Predictions of a model fitted to DFT for possibly hypothetical materials:

| compound | symmetry | case | method | ionization potential [eV] |
|---|---|---|---|---|
| MgZnHfO4(101) surface | Imma, No. 74 | from the bulk band edges | ML-HSE | 5.70 |
| Y5S2O12 | C2/m | (100) surface, from the bulk band edges | ML-HSE | 4.18 |
| AgCd2AlSe4(001) surface | I-42m, No. 121 | from the bulk band edges | ML-r²SCAN+rVV10 | 5.66 |
| MoPdO4(011) surface | Cmcm, No. 63 | from the bulk band edges | ML-r²SCAN+U | 6.93 |
| C8H12MnN10O2(010) surface | Cc, No. 9 | from the bulk band edges | ML-HSE | 5.99 |
| aluminum trifluoride(10-11) surface | R-3c, No. 167 | from the bulk band edges | ML-HSE | 12.06 |
| Ba2YCrO6(0001) surface | R-3m, No. 166 | from the bulk band edges | ML-r²SCAN | 2.52 |
| SrCuSeF(101) surface | P4/nmm, No. 129 | from the bulk band edges | ML-HSE | 4.12 |